Learned estimates of DFT results (not simulated directly).

Crystal & Space group & System & Method & Remark & ε(0/−1) − E_v [eV] \\
\hline
monoclinic La2AuS4 & P21/c & S antisite on the La site & ML-HSE06 & further charges may be stable & 0.7 \\
hexagonal CrBe2 & P63/mmc & Rh replacing Be & ML-HSE06 & further charges may be stable & 0.9 \\
rhombohedral Ba3Sc4O9 & R-3m & Mg replacing Sc & ML-HSE06 & further charges may be stable & 0.5 \\
trigonal HgW2Se4 & P-3m1 & W monovacancy & ML-HSE06 & further charges may be stable & 0.5 \\
orthorhombic CsHgSb & Pbca & Sb self-interstitial & ML-HSE06 & further charges may be stable & 0.5 \\
monoclinic YScO2(O2) & Cm & Cl replacing O & ML-DD-RSH-CAM & further charges may be stable & 3.6 \\
cubic Bi2O3 (bismuth sesquioxide) & Pa-3 & N replacing O & ML-r2SCAN with HSE06 band edges & further charges may be stable & 1.1 \\
Ru3Al2Ge3 & P-1 & Ru on Al's site & ML-r2SCAN with HSE06 band edges & further charges may be stable & 0.1 \\
Li3InGa2O6 & I-4 & Ga vacancy & ML-HSE06 & further charges may be stable & 2.1 \\
cubic InAs (indium monoarsenide) & F-43m & N replacing As & ML-HSE06 & further charges may be stable & 0.9 \\
orthorhombic Ag2SiSe3 & Imm2 & Fe replacing Si & ML-r2SCAN+rVV10 with HSE06 band edges & further charges may be stable & 0.2 \\
orthorhombic Ba2SmMgN3 & Pnma & Mg antisite on the N site & ML-HSE06 & further charges may be stable; 4f levels left out & 1.7 \\